Approximate values: calculated results with some random noise added.

The approximate r2SCAN result for the migration barrier in all three dimensions of vacancy-mediated N diffusion on the Si sublattice in 3C-silicon carbide (charge state +1, unpaired electrons: 2) (remark: In r2SCAN a form with the empty site further from the guest, or the host further rearranged, lies up to 0.4 eV below the lowest compact form; In r2SCAN the search met a form with two or more host atoms on other elements' sites, 6.0 eV under the path's top; The r2SCAN search in 128 sites also met a path whose top is at only about 4.5 eV) is about 5.8 eV.
If approximate HSE06 is used for interstitial Ta (Ta_i) diffusion in orthorhombic yttrium fluoride (charge state +5) (remark: The lowest form's or the saddle's largest moves, in the smaller cell and then in HSE06, add up to over 0.8 Å, so HSE06's value is less sure), the resulting migration barrier along [0 1 0] is 1.7 eV.
For the migration barrier along [0 0 1] of interstitial Fe (Fe_i) diffusion in α-quartz germanium dioxide (charge state +2, unpaired electrons: 4), approximate HSE06 yields 0.23 eV.
What does approximate r2SCAN give for the migration barrier in all three dimensions of interstitial B (B_i) diffusion in wurtzite beryllium oxide (charge state +3) (remark: r2SCAN's barrier changed by +0.32 eV from the smaller supercell to the larger, so it may not be converged in the cell's size)? 1.44 eV.
Using approximate r2SCAN, we find that the migration barrier in all three dimensions for interstitial Br (Br_i) diffusion in garnet YAG (charge state -1) (remark: In r2SCAN a form with the displaced host atom further from the guest, or the host further rearranged, lies up to 0.9 eV below the lowest compact form) is about 1.42 eV.
If approximate r2SCAN is used for interstitial Zn (Zn_i) diffusion in orthorhombic disilicon dinitride oxide (charge state +2), the resulting migration barrier along [0 0 1] is about 0.0 eV.
Turning to Pd migration by the interstitial mechanism in CaF2 (Fm-3m, fluorite-type, charge 0), the approximate r2SCAN migration barrier in all three dimensions amounts to 0.30 eV.
Next is interstitial Zr (Zr_i) diffusion in β-gallium oxide (charge state +4) (remark: In r2SCAN a form with the displaced host atom further from the guest, or the host further rearranged, lies up to 0.2 eV below the lowest compact form), where approximate r2SCAN puts the migration barrier along [0 1 0] at about 1.00 eV.
With exchange and correlation described by approximate r2SCAN, the migration energy barrier E_m parallel to the (0 0 1) plane for interstitial H (H_i) diffusion in bulk 2H-molybdenum disulfide (charge state -1) is 0.2 eV.
The approximate HSE06 data give the migration energy barrier E_m parallel to the (0 0 1) plane for interstitial Cl (Cl_i) diffusion in hexagonal lanthanum oxide (charge state -1) (remark: In r2SCAN a form with the displaced host atom further from the guest, or the host further rearranged, lies up to 0.4 eV below the lowest compact form) as 0.61 eV.
Approximate r2SCAN | interstitial Mo (Mo_i) diffusion in rutile tin dioxide (charge state +3, unpaired electrons: 3) (remark: At the lowest form or the saddle a carrier is only weakly bound, and spreads over much of the supercell; If the spin changes on the way, to 1 unpaired electrons, the barrier in r2SCAN could be as low as 1.38 eV; If the spin changes on the way, to 1 unpaired electrons, the barrier in HSE06 could be as low as 1.51 eV) | migration barrier along [1 0 0] | about 1.19 eV
If approximate r2SCAN is used for interstitial P (P_i) diffusion in rhombohedral lithium tantalate (charge state +3), the resulting migration energy barrier E_m parallel to the (0 0 1) plane is 3.6 eV.
With approximate HSE06, the migration energy barrier E_m parallel to the (0 0 1) plane for interstitial Mg (Mg_i) diffusion in wurtzite beryllium oxide (charge state +2) (remark: In r2SCAN a form with the displaced host atom further from the guest, or the host further rearranged, lies up to 0.2 eV below the lowest compact form) is 1.13 eV.
Question: For interstitial F (F_i) diffusion in ordered ferroelectric Hf0.5Zr0.5O2 (charge state -1), what is the migration barrier along [0 0 1] in approximate HSE06? Answer: about 0.71 eV.
